Q: What does ML-HSE06 + spin-orbit coupling give for the AlP/Al0.9375Ga0.0625As0.25P0.75 heterojunction on a (001) GaP0.875Sb0.125 substrate (remark: this method failed a lab check)?
A: The band offset CBM(Al0.9375Ga0.0625As0.25P0.75) − CBM(AlP) is 0.12 eV.

Task: estimate the ML-HSE06 + spin-orbit coupling result for In0.4375Ga0.5625N0.625Sb0.375/AlAs on InP(001) (remark: this method failed a lab check).
Answer: band offset CBM(AlAs) − CBM(In0.4375Ga0.5625N0.625Sb0.375) 0.41 eV

Q: What does ML-HSE06 + spin-orbit coupling give for the Ga0.8125In0.1875P/Al0.375Ga0.625As0.1875P0.8125 heterojunction on a (001) GaAs substrate (remark: this method failed a lab check)?
A: The band offset CBM(Al0.375Ga0.625As0.1875P0.8125) − CBM(In0.1875Ga0.8125P) is -0.17 eV.

Task: estimate the ML-HSE06 + spin-orbit coupling result for the AlSb0.6875As0.3125/In0.625Ga0.375As0.4375Sb0.5625 heterojunction on a (001) GaSb substrate (remark: this method failed a lab check).
Answer: band offset CBM(In0.625Ga0.375As0.4375Sb0.5625) − CBM(AlAs0.3125Sb0.6875) -0.80 eV